# Approximate values from a learned model for possibly hypothetical materials

glassy Zn₀.₇₂In₀.₁₇Al₀.₁₁O₁.₁₄
functional: ML-r2SCAN+rVV10
remark: a learned potential made the glass
energy of formation ΔEf: -1.79 eV atom⁻¹

glassy In₀.₃₉Sn₀.₃₃Ga₀.₂₈Ox
functional: ML-r2SCAN+rVV10
remark: a learned potential made the glass
energy of formation ΔEf: -1.83 eV atom⁻¹

glassy Ge₀.₁₁As₀.₂₁Se₀.₆₈
functional: ML-r2SCAN+rVV10
remark: a learned potential made the glass
energy of formation ΔEf: -0.08 eV atom⁻¹

amorphous As17Ge21Se62
functional: ML-r2SCAN+rVV10
remark: a learned potential made the glass
energy of formation ΔEf: -0.13 eV atom⁻¹

glassy Al₀.₈₆H₀.₁₄ (density 2.341 g/cm³)
functional: ML-r2SCAN+rVV10
remark: a learned potential made the glass
energy of formation ΔEf: 0.11 eV atom⁻¹

amorphous W53S47 oxide
functional: ML-r2SCAN+rVV10
remark: a learned potential made the glass
energy of formation ΔEf: -1.98 eV atom⁻¹

glassy Ba₀.₁₇Te₀.₆₂S₀.₂₁
functional: ML-r2SCAN+rVV10
remark: a learned potential made the glass
energy of formation ΔEf: -0.41 eV atom⁻¹

glassy Sb₀.₄₃Te₀.₀₆Se₀.₅₁
functional: ML-r2SCAN+rVV10
remark: a learned potential made the glass
energy of formation ΔEf: -0.14 eV atom⁻¹